Fe<sub>12</sub>P<sub>7</sub> in P-6
functional: ML-r²SCAN
log moment slope with log volume: 1.51

MnO<sub>6</sub>VY<sub>2</sub> in P2<sub>1</sub>/c
functional: ML-r2SCAN+U
log moment slope with log volume: 0.19

Ba<sub>4</sub>Mg<sub>2</sub>O<sub>15</sub>Re<sub>2</sub>Ti<sub>2</sub> in I4/m
functional: ML-r²SCAN
log moment slope with log volume: 0.29

CoSb<sub>2</sub>Y in P4/nmm
functional: ML-r²SCAN
log moment slope with log volume: 1.25

Hf<sub>4</sub>MoPd<sub>3</sub> in P4/mmm
functional: ML-r²SCAN
log moment slope with log volume: 4.65

La8IrSn2 in F-43m
functional: ML-r²SCAN
log moment slope with log volume: 6.02

Fe<sub>5</sub>InIr<sub>2</sub> in I4/mmm
functional: ML-r²SCAN
log moment slope with log volume: 0.57

AlFe<sub>4</sub>Pt in F-43m
functional: ML-r²SCAN
log moment slope with log volume: 0.68

MnOs<sub>3</sub>Sc<sub>4</sub> in I4/mmm
functional: ML-r²SCAN
log moment slope with log volume: 0.66

C<sub>3</sub>La<sub>2</sub>Os<sub>6</sub>Si<sub>3</sub>Y in Cm
functional: ML-r²SCAN
log moment slope with log volume: 3.87

C<sub>2</sub>LaMn in Amm2
functional: ML-r²SCAN
log moment slope with log volume: 0.95

HfNi<sub>2</sub>V in I-4m2
functional: ML-r²SCAN
log moment slope with log volume: 3.79